All results below come from a machine-learned surrogate that estimates what the named method would give; none is a calculation or measurement. Some random noise has been added.

Estimated interface segregation energy (referenced to the dopant inside the semiconductor, negative if the best interface site attracts it) for one Ta atom in an interstitial position located at the Ge(111)/TiGe2 (C54) boundary (remark: an idealized interface) (ML-predicted DFT (r2SCAN)): about -2.91 eV.
According to ML-predicted hybrid DFT (HSE06), the sequential binding energy (energy with which the preformed neutral cluster holds one further neutral interstitial) for elemental silicon-I containing interstitial B attached to a vacant site bordered by four Ga in substitutional positions equals about 3.64 eV.
With the ML-predicted hybrid DFT (HSE06) functional, the binding energy (positive if they attract) (between neutral defects) for the Be_Al–C_Al pair in alpha-Al2O3 (R-3c) works out to 6.22 eV.
As for a vacancy–Fe defect pair (V$_{\mathrm{Be}}$–Fe$_{\mathrm{i}}$) in wurtzite BeO (P6$_{3}$mc), the binding energy (positive if they attract) (between neutral defects) with ML-predicted hybrid DFT (HSE06) comes out at 10.9 eV.
The ML-predicted hybrid DFT (HSE06) prediction for the pairing energy for neutral defects (positive if bound) of Si-site N neighboring Si-site Y in zincblende SiGe (an ordered alloy) is about 1.71 eV.
Turning to Pd at an interstitial site at the YB12/Si(110) interface (remark: an idealized interface), the ML-predicted DFT (r2SCAN) segregation energy per dopant atom amounts to about -1.24 eV.
We report the ML-predicted hybrid DFT (HSE06) binding energy (drop in energy from two distant neutral defects to one neutral pair) for a complex of Si substituting for Te and a single Nb adatom at nearest-neighbour separation in MoTe2 monolayer as about 0.0 eV.
For the platinum-nickel pair (PtGe–NiGe) in α-quartz GeO$_{2}$ (P3$_{1}$21), the association energy for neutral pair from neutral constituents (isolated defects minus complex) at the ML-predicted hybrid DFT (HSE06) level of theory is 2.0 eV.
Method: ML-predicted hybrid DFT (HSE06); property: binding energy (positive if they attract) (between neutral defects); structure: Ag on Si's site next to Cr on Si's site in diamond cubic Si (Fd-3m); value: 0.22 eV.
Property: E_bind (neutral defects, energy released on pairing); system: the zinc-niobium pair (Zn_i–Nb_i) in wurtzite AlN; ML-predicted hybrid DFT (HSE06) value: 1.1 eV.
ML-predicted DFT (r2SCAN) puts the interface segregation energy (lowest-energy interface site minus semiconductor bulk site) for the vanadium interstitial at the buried interface of Rh2Si (Co2Si type)-covered Si(111) (remark: an idealized interface) at -2.1 eV.
We report the ML-predicted DFT (r2SCAN) best-site segregation energy (interface minus semiconductor interior) for Pd (fcc) on Si(110) with a single Cu interstitial at the interface (remark: an idealized interface) as -1.78 eV.
This section concerns the BaGe6/Si(110) interface with N on the Si sublattice (remark: an idealized interface), whose dopant segregation energy (best interface site relative to the semiconductor interior, negative if the interface is preferred) in ML-predicted DFT (r2SCAN) is -1.7 eV.
